Properties predicted by machine learning for possibly hypothetical materials

When a (3 1 1)-oriented surface of orthorhombic Co3Mn2MoOs3 in Pmma is calculated with ML-r2SCAN, the electron work function is 4.78 eV.
We ran ML-r2SCAN+rVV10 on a-Si0.76Ba0.24O0.33N0.95 (remark: a learned potential made the glass) and found that its density ρ is 3.73 g/cm³.
We ran an ML model of the study of a defect (r2SCAN+rVV10, against HSE06's band edges) on a P-for-As substitution in monoclinic As2Se3 in P2_1/c (remark: further charges may be stable) and found that its defect formation energy E_f (E_F at midgap, most favorable chemical potentials) is 0.11 eV.
We ran ML-HSE06 with spin–orbit coupling on a GaSb/InP0.4375Sb0.5625 heterostructure, pseudomorphic on In0.9375Al0.0625As(001) (remark: this method failed a lab check) and found that its conduction band offset of InP0.4375Sb0.5625 with respect to GaSb is -0.44 eV.
When a (2 1 0)-oriented surface of cubic AgAlPdSc in F-43m is calculated with ML-PBEsol, the surface energy per unit area is 1.57 J m⁻².
We ran ML-RPBE on a (1 1 2)-oriented surface of tetragonal As2Rh2Tl in P4/nmm and found that its E_ad of C using RPBE is 3.37 eV.
When an In0.125Ga0.875As/In0.5625Ga0.4375As0.375Sb0.625 heterostructure, pseudomorphic on In0.75Al0.25As(001) is calculated with ML-HSE06 with spin–orbit coupling (remark: this method failed a lab check), the valence band offset of In0.125Ga0.875As with respect to In0.5625Ga0.4375As0.375Sb0.625 is -0.40 eV.
We ran ML-r2SCAN, quasi-harmonic to first order on orthorhombic Ge10LaY in Pmmm and found that its mean linear thermal expansion coefficient at 300 K from r2SCAN is 16.1 ppm/K.
When amorphous Dy0.7Hf0.3O1.65/GaN is calculated with ML-r2SCAN with hybrid band edges (remark: a learned potential made the glass; this method failed a lab check; 4f levels left out), the conduction-band offset ΔE_c (barrier for electrons) is 1.53 eV.
We ran ML-r2SCAN on a (01-15)-oriented surface of rhombohedral C2CaN2Ti3 in R-3m and found that its electron work function is 3.08 eV.
We ran an ML model of a dielectric-dependent hybrid with spin–orbit coupling on a LaInO3/PbSnO3 heterostructure, pseudomorphic on BaTiO3(001) (remark: this method failed a lab check) and found that its valence band offset of LaInO3 with respect to PbSnO3 is -0.31 eV.
When orthorhombic BeO4Se in Pnma is calculated with ML-HSE06, the predicted bandgap is 6.06 eV.
When a (1 0 2)-oriented surface of tetragonal AgSeTl in P4/nmm is calculated with ML-r2SCAN, the VBM depth below vacuum is 4.41 eV.
When a-SiO2–MgO–Y2O3 (56.5 mol% SiO2, 34.8 mol% MgO, 8.7 mol% Y2O3) is calculated with ML-r2SCAN (remark: a learned potential made the glass), the formation energy is -3.09 eV atom⁻¹.
We ran ML-r2SCAN on CrRhPt2 in P4/mmm and found that its bulk modulus B is 237 GPa.
We ran ML-r2SCAN on a (1 0 1)-oriented surface of orthorhombic CaGa2O4 in Pnma and found that its surface energy per unit area is 1.42 J m⁻².
When CdS/Al0.1875Ga0.8125As0.375Sb0.625 on In0.6875Ga0.3125As(001) is calculated with ML-HSE06 with spin–orbit coupling (remark: this method failed a lab check), the valence band offset of CdS with respect to Al0.1875Ga0.8125As0.375Sb0.625 is -1.74 eV.
We ran ML-r2SCAN on MnCoGe2 in P21/m and found that its bare plasma frequency ω_pl is 2.98 eV.
We ran ML-r2SCAN on the Au_Al–Al_Au double antisite in cubic Al2Au in Fm-3m (charge: 0) and found that its energy required to interchange two atoms on nearby lattice sites is 1.87 eV.
We ran ML-r2SCAN on β-Ga2O3 (100) covered by TaSi2 and found that its specific interfacial energy is 1.13 J m⁻².
When tetragonal Cs4H6K2Mn2N in P4/mmm is calculated with ML-HSE06, the predicted bandgap is 1.46 eV.
We ran ML-r2SCAN on a (0001)-oriented surface of trigonal Co2Cu in P-3m1 and found that its surface energy per unit area is 1.91 J m⁻².
We ran ML-r2SCAN on CoPtTeO6 in P42nm (remark: without LO-TO splitting) and found that its highest phonon wavenumber at q = 0 (without LO–TO splitting) is 751 cm⁻¹.
We ran ML-r2SCAN with HSE06's shift on a-Ge5Te23Se72 (at.%) (remark: a learned potential made the glass; this method failed a lab check) and found that its predicted Tauc band gap is 1.03 eV.
We ran ML-r2SCAN+rVV10 with HSE06 band edges on P-6m2 TaN(10-10) on I4/mcm TlInTe2(211) (remark: this method failed a lab check) and found that its n-type barrier height is 0.78 eV.
When tetragonal LiMgMn2Te4 in I-4 is calculated with ML-r2SCAN, the bare plasma frequency ω_pl is 1.84 eV.
We ran ML-r2SCAN with HSE06 band edges on Si (110) covered by MgY, with Se segregated at the interface (remark: this method failed a lab check) and found that its n-type barrier height is 0.39 eV.
When HfCo4In in F-43m is calculated with ML-r2SCAN, the formation energy from the elements is -0.13 eV atom⁻¹.
When the (11-20) surface of NaLiMgTe2 in P3m1 is calculated with ML-r2SCAN, the surface energy per unit area is 0.35 J m⁻².
When P6_3/mmc Mg (0001) deposited on R-3c Al2O3 (0001), lattice match 2 is calculated with ML-r2SCAN+rVV10 (remark: this method failed a lab check), the work of separation is 1.17 J m⁻².
We ran ML-r2SCAN+rVV10 on amorphous Si71Ta23Y6 oxide (remark: a learned potential made the glass) and found that its density ρ is 3.66 g/cm³.
When Ca5Si3 on SiGe(110) is calculated with ML-r2SCAN, the specific interfacial energy is 0.30 J m⁻².